Estimates for ideal, clean interfaces

hexagonal Zr(0001) on top of orthorhombic MgSiN2(100) / estimated r2SCAN+rVV10 (remark: this method failed a lab check: work of separation) / work of separation: 2.78 J/m²
R-3m Pt3Te4(0001) on Cmcm Nb2B3(010) / estimated r2SCAN+rVV10 / work of separation: 2.3 J/m²
Fm-3m Ni(100) on P-3m1 PtSe2(0001) / estimated r2SCAN+rVV10 / work of separation: 2.06 J/m²
rhombohedral Bi(0001) on top of cubic HfIr3(100) / estimated r2SCAN+rVV10 / work of separation: 2.76 J/m²
tetragonal NbBO4(110) on top of tetragonal MgF2(101) / estimated r2SCAN+rVV10 / work of separation: 1.31 J/m²
cubic KZnF3(100) on top of cubic KMgF3(100) / estimated r2SCAN+rVV10 / work of separation: 1.38 J/m²
tetragonal Ga2AsP(112) [zincblende (110)] on top of cubic AlP(110) / estimated r2SCAN+rVV10 / work of separation: 2.13 J/m²
tetragonal MnPd(110) on top of monoclinic Ir4Si5(100) / estimated r2SCAN+rVV10 / work of separation: 3.09 J/m²